Estimated by a model fitted to DFT

At the ML-estimated hybrid DFT (HSE06) level, Br on O's site next to a vacancy of Hf in HfO2 (Pca21) (remark: shallow levels aren't counted) shows a charge-state transition level (+2/+1) under the CBM of 4.99 eV.